Estimated by a model fitted to DFT

## tetragonal CuAu(001)/hexagonal MoN(10-10) junction
ML-predicted r²SCAN+rVV10 results
ideal work of separation: 3.3 J/m^2

## Be(0001) on Ti-terminated orthorhombic perovskite-structured CaTiO3(010)
ML-predicted r²SCAN+rVV10 results
remark: this method failed a lab check: a work of adhesion's change between two substrates
ideal work of separation: 1.6 J/m^2

## hexagonal AlTi4N3(0001)/orthorhombic ScGe2(010) junction
ML-predicted r²SCAN+rVV10 results
ideal work of separation: 4.6 J/m^2

## tetragonal TaRu(110)/hexagonal Hf(10-10) junction
ML-predicted r²SCAN+rVV10 results
ideal work of separation: 4.4 J/m^2

## cubic ZrCoBi(100)/orthorhombic FeAs2(101) junction
ML-predicted r²SCAN+rVV10 results
ideal work of separation: 2.8 J/m^2

## In(101) on ilmenite-structured ZnTiO3(0001)
ML-predicted r²SCAN+rVV10 results
remark: this method failed a lab check: a work of adhesion's change between two substrates
ideal work of separation: 0.7 J/m^2

## cubic DyH2(111)/hexagonal WSe2(0001) junction
ML-predicted r²SCAN+rVV10 results
remark: this method failed a lab check: work of separation
ideal work of separation: 0.6 J/m^2

## cubic Mo(110)/hexagonal AlB2(10-11) junction
ML-predicted r²SCAN+rVV10 results
ideal work of separation: 4.1 J/m^2

## hexagonal WN(10-12)/cubic InTe(110) junction
ML-predicted r²SCAN+rVV10 results
ideal work of separation: 2.3 J/m^2

## tetragonal LaCuOS(102)/trigonal Mg3Sb2(0001) junction
ML-predicted r²SCAN+rVV10 results
ideal work of separation: 1 J/m^2

## P4/nmm LaSF(001) on Cmce Ba2PdF6(100)
ML-predicted r²SCAN+rVV10 results
ideal work of separation: 0.9 J/m^2

## cubic Cu(110)/cubic Au(110) junction
ML-predicted r²SCAN+rVV10 results
ideal work of separation: 2.8 J/m^2

## rhombohedral ZnSnF6(01-12)/orthorhombic CdUO4(010) junction
ML-predicted r²SCAN+rVV10 results
ideal work of separation: 0.4 J/m^2

## orthorhombic La2TiO5(001)/tetragonal InGaSb2(100) [zincblende (110)] junction
ML-predicted r²SCAN+rVV10 results
ideal work of separation: 0.7 J/m^2

## Pm-3n Nb3Sn(110) on Fm-3m KCl(100)
ML-predicted r²SCAN+rVV10 results
remark: this method failed a lab check: work of separation
ideal work of separation: 0.8 J/m^2

## rhombohedral KLuS2(0001)/monoclinic As2Te3(100) junction
ML-predicted r²SCAN+rVV10 results
ideal work of separation: 0.3 J/m^2

## cubic YSe(100)/trigonal Ag2F(01-11) junction
ML-predicted r²SCAN+rVV10 results
ideal work of separation: 2.2 J/m^2

## cubic Ni(100)/orthorhombic LaRh(010) junction
ML-predicted r²SCAN+rVV10 results
ideal work of separation: 2.8 J/m^2

## P21/c Ag2SiS3(001) on C2/m HgCdO2(100)
ML-predicted r²SCAN+rVV10 results
ideal work of separation: 0.6 J/m^2

## cubic ThTe(110)/cubic InSb(110) junction
ML-predicted r²SCAN+rVV10 results
remark: this method failed a lab check: work of separation
ideal work of separation: 1.1 J/m^2

## hexagonal TiB2(0001)/trigonal Mg3Sb2(0001) junction
ML-predicted r²SCAN+rVV10 results
remark: this method failed a lab check: work of separation
ideal work of separation: 2.8 J/m^2

## cubic LaMg2(111)/hexagonal LaCu2(0001) junction
ML-predicted r²SCAN+rVV10 results
ideal work of separation: 2.4 J/m^2

## Ir(111) on orthorhombic perovskite-structured LaGaO3(010)
ML-predicted r²SCAN+rVV10 results
remark: this method failed a lab check: a work of adhesion's change between two substrates
ideal work of separation: 2.2 J/m^2

## tetragonal Ag2ZnSnS4(001)/cubic KF(100) junction
ML-predicted r²SCAN+rVV10 results
ideal work of separation: 0.4 J/m^2

## R-3 CaSnO3(0001) on F-43m CdTe(111)A
ML-predicted r²SCAN+rVV10 results
ideal work of separation: 0.7 J/m^2

## W(110) [Im-3m]/orthorhombic BaSi2O5(100) junction
ML-predicted r²SCAN+rVV10 results
remark: this method failed a lab check: work of separation
ideal work of separation: 0.2 J/m^2

## P4/mmm MnIr(112) on Fm-3m Co2FeAl(111)
ML-predicted r²SCAN+rVV10 results
ideal work of separation: 4.4 J/m^2

## cubic Ra(110)/monoclinic HfZrO4(001) [ferroelectric hafnia (100)] junction
ML-predicted r²SCAN+rVV10 results
remark: this method failed a lab check: work of separation
ideal work of separation: 1 J/m^2

## Sr(111) on ruthenium diboride-structured OsB2(110)
ML-predicted r²SCAN+rVV10 results
remark: this method has passed no lab check, and failed one on pairs that react
ideal work of separation: 2.2 J/m^2

## cubic LiTl(110)/rhombohedral Cr2O3(01-12) junction
ML-predicted r²SCAN+rVV10 results
remark: this method failed a lab check: work of separation
ideal work of separation: 1.6 J/m^2

## cubic PtIn2(111)/tetragonal BaTe3(101) junction
ML-predicted r²SCAN+rVV10 results
remark: this method failed a lab check: work of separation
ideal work of separation: 1 J/m^2

## tetragonal InBi(102)/hexagonal Zr3Al3C5(0001) junction
ML-predicted r²SCAN+rVV10 results
ideal work of separation: 1.3 J/m^2